Within ML-r²SCAN, the nickel–scandium anti-site defect pair in NiSc3Si3 in #62 (charge: 0) is found to have a site-exchange energy for two neighboring atoms of 2.7 eV.
Within ML-HSE06+SOC, In0.125Ga0.875As/AlAs0.25P0.75 on AlP(001) (remark: this method failed a lab check) is found to have a valence band offset (In0.125Ga0.875As relative to AlAs0.25P0.75) of 1.2 eV.
FGe4LiN8Sr4 in #104 was studied in ML-HSE06, where its high-frequency relative permittivity equals 4.5.
Within ML-r2SCAN+rVV10 with HSE06 band edges, P42/mnm RuO2(100) on P213 FeSi(100) (remark: this method failed a lab check) is found to have an Ec − EF at the interface of 0.9 eV.
Within ML-r2SCAN+rVV10 with HSE06 band edges, Pmmn Ag3Sn(021) on Cmcm Ta3N5(001) (remark: this method failed a lab check) is found to have an Ec − EF at the interface of 0.5 eV.
diamond(111) with a LaOs2 overlayer was studied in ML-r2SCAN with HSE06 band edges (remark: this method failed a lab check), where its Ec − EF at the interface equals 4.0 eV.
Within ML-r²SCAN, BaGaPd2 in #62 is found to have a ρ(300 K) of 48 μΩ cm.
The (10-11) surface of Rh3PdCa4 in R-3m was studied in ML-r²SCAN, where its WF equals 2.9 eV.
amorphous 67.7GeO2·24.7SiO2·7.5Al2O3 was studied in ML-r²SCAN (remark: a learned potential made the glass), where its static relative permittivity equals 5.4.
A dilute Ir solute in Sn in R-3m was studied in ML-r2SCAN+rVV10, where its impurity solution energy relative to its pure element equals 1.0 eV.
Y(10-10)/ML BiOI was studied in ML-r2SCAN+rVV10 with HSE06 band edges (remark: this method failed a lab check), where its Ec − EF at the interface equals -0.7 eV.
In0.5Al0.1875Ga0.3125As/In0.3125Ga0.6875Sb0.9375P0.0625 on In0.75Al0.25As(001) was studied in ML-HSE06+SOC (remark: this method failed a lab check), where its valence band offset (In0.5Al0.1875Ga0.3125As relative to In0.3125Ga0.6875Sb0.9375P0.0625) equals -0.8 eV.
a-Y13Te13S74 was studied in ML-r2SCAN with HSE06's shift (remark: a learned potential made the glass; this method failed a lab check), where its estimated Tauc gap equals 1.5 eV.
the (10-1) AsBr9O surface in #14 was studied in ML-r2SCAN+rVV10, where its surface formation energy equals 0.1 J/m^2.
Within ML-r2SCAN+rVV10 with HSE06 band edges, AgMg(110) on top of X2 oxyorthosilicate-type Y2SiO5(001) is found to have an Ec − EF at the interface of 2.4 eV.
CuPtW in #129 was studied in ML-r2SCAN, quasi-harmonic to first order, where its r2SCAN-calculated average linear thermal expansivity at T = 300 K equals 9 ppm/°C.